Surrogate-model predictions

compound; space group; system; theory; result
2H-MoS2; P63/mmc; La on Mo's site next to Ta on Mo's site; ML-HSE; binding energy (positive if they attract) (La_Mo(-1) + Ta_Mo(-1) → La_Mo–Ta_Mo(-2)) -0.48 eV
InGaZnO₄; P2/m; fluorine-cadmium pair (Fᵢ–Cd_Ga), long-range-ordered alloy; ML-HSE; binding energy (positive if they attract) (Fermi level at the valence band's top) 0.4 eV
hexagonal La₂O₃; -; vacancy-lanthanum pair (V_O–La_O); surrogate HSE; binding energy (positive if they attract) (Fermi level at mid-gap) 0.2 eV
monoclinic ZrO₂; -; niobium-beryllium pair (Nb_Zr–Be_Zr); ML-HSE; binding energy (positive if they attract) (Be_Zr(+1) + Nb_Zr(+1) → Be_Zr–Nb_Zr(+2)) 0.13 eV
beta-Ga₂O₃; -; titanium-lanthanum pair (Ti_Ga–La_Ga); ML-HSE; binding energy (positive if they attract) (Fermi level at mid-gap) 0.2 eV
α-quartz SiO₂; P3₂21; tellurium-phosphorus pair (Te_O–P_Si); ML-predicted HSE; binding energy (positive if they attract) (P_Si(+1) + Te_O(+1) → P_Si–Te_O(+2)) -0.7 eV
GaN; -; lutetium-indium pair (Lu_Ga–In_Ga); ML-estimated HSE; binding energy (positive if they attract) (between neutral defects) -0.04 eV
AlN; -; boron-arsenic pair (B_Al–As_N); ML-predicted HSE; binding energy (positive if they attract) (As_N(+1) + B_Al(0) → As_N–B_Al(+1)) 1.4 eV
InP; -; chlorine-boron pair (Cl_P–B_In); ML-estimated HSE; binding energy (positive if they attract) (between neutral defects) 0.52 eV
HfZrO₄; Pc; vacancy-indium pair (V_O–In_Hf), long-range-ordered alloy; ML-HSE; binding energy (positive if they attract) (In_Hf(0) + v_O(+2) → In_Hf–v_O(+2)) 0.63 eV
2H-WSe₂; -; titanium-phosphorus pair (Ti_W–P_Se); ML-estimated HSE; binding energy (positive if they attract) (Fermi level at the conduction band's bottom) -1.18 eV
cubic Sc₂O₃; -; hydrogen-gallium pair (Hᵢ–Ga_O); ML-HSE; binding energy (positive if they attract) (between neutral defects) 3.31 eV
4H-SiC; -; copper-boron pair (Cuᵢ–B_Si); estimated HSE; binding energy (positive if they attract) (between neutral defects) 3.9 eV
wurtzite BeO; P63mc; Si on Be's site next to interstitial K; ML-HSE; binding energy (positive if they attract) (Fermi level at mid-gap) -1.5 eV
bixbyite In₂O₃; -; lithium-carbon pair (Liᵢ–C_O); ML-predicted HSE; binding energy (positive if they attract) (C_O(+6) + Li_i(+1) → C_O–Li_i(+7)) -1.68 eV
MgO; -; niobium-sodium pair (Nb_Mg–Na_Mg); ML-estimated HSE; binding energy (positive if they attract) (Na_Mg(-1) + Nb_Mg(+3) → Na_Mg–Nb_Mg(+2)) 1.25 eV
ZnO; -; tin-nitrogen pair (Sn_Zn–N_O); ML-estimated HSE; binding energy (positive if they attract) (Fermi level at mid-gap) 1.68 eV
C; Fd3̄m; ruthenium-magnesium pair (Ru_C–Mg_C); estimated HSE; binding energy (positive if they attract) (between neutral defects) 6.53 eV
ceria (CeO2); Fm-3m; Sc on Ce's site next to Zn on Ce's site; ML-predicted HSE; binding energy (positive if they attract) (Sc_Ce(-1) + Zn_Ce(-2) → Sc_Ce–Zn_Ce(-3)) 0.1 eV
cubic Y2O3; Ia-3; Ge on Y's site next to P on Y's site; surrogate HSE; binding energy (positive if they attract) (between neutral defects) 1.56 eV
GaAs; -; nitrogen-lanthanum pair (N_As–La_Ga); ML-HSE; binding energy (positive if they attract) (La_Ga(0) + N_As(0) → La_Ga–N_As(0)) 0.75 eV
alpha-Al2O3; R-3c; Br on O's site next to Y on Al's site; ML-estimated HSE; binding energy (positive if they attract) (Fermi level at the valence band's top) 0.44 eV
cuprite (Cu₂O); -; chromium-silver pair (Crᵢ–Ag_Cu); ML-estimated HSE; binding energy (positive if they attract) (Fermi level at the valence band's top) 0.08 eV
2H-WS2; P63/mmc; F on S's site next to Ga on W's site; ML-estimated HSE; binding energy (positive if they attract) (F_S(+1) + Ga_W(-1) → F_S–Ga_W(0)) 1.31 eV
HfO₂; Pca2₁; vacancy-tungsten pair (V_O–W_Hf); ML-estimated HSE; binding energy (positive if they attract) (W_Hf(-3) + v_O(0) → W_Hf–v_O(-3)) 1.66 eV
Si; -; interstitial vanadium atom complexed with substitutional bismuth; ML-HSE; binding energy (positive if they attract) (Bi_Si(0) + vanadium_i(0) → Bi_Si–vanadium_i(0)) 0.55 eV
CdTe; -; strontium-fluorine pair (Sr_Cd–F_Te); estimated HSE; binding energy (positive if they attract) (between neutral defects) 0.67 eV
hexagonal GeO₂; -; vacancy-titanium pair (V_O–Ti_Ge); estimated HSE; binding energy (positive if they attract) (Ti_Ge(0) + v_O(+2) → Ti_Ge–v_O(+2)) 0.54 eV
h-BN; -; iron-beryllium pair (Fe_B–Be_B); ML-estimated HSE; binding energy (positive if they attract) (Be_B(-1) + Fe_B(0) → Be_B–Fe_B(-1)) 0.25 eV
zinc blende SiGe; -; potassium-selenium pair (Kᵢ–Se_Si), long-range-ordered alloy; ML-HSE; binding energy (positive if they attract) (between neutral defects) 0.46 eV
hafnon (HfSiO₄); -; hydrogen-chlorine pair (Hᵢ–Cl_O); ML-HSE; binding energy (positive if they attract) (Cl_O(-1) + H_i(-1) → Cl_O–H_i(-2)) 0.04 eV
AlAs; -; vacancy-rhenium pair (V_Al–Re_Al); ML-HSE; binding energy (positive if they attract) (Re_Al(0) + v_Al(-3) → Re_Al–v_Al(-3)) 0.32 eV